Approximate values from a learned model for possibly hypothetical materials (not simulated directly)

When monoclinic RuSrTlO3 [C2/m] is calculated with ML-r2SCAN shifted to the HSE06 gap, the ideal PCE at 0.5 μm absorber thickness (direct transitions only) is 24 %.